Estimates for ideal, clean interfaces

P6/mmm ZrB2(0001) grown on R-3m KSmS2(0001) was studied in ML-r²SCAN+rVV10 (remark: this method failed a lab check: work of separation), where its work of separation per unit area equals 0.59 J/m².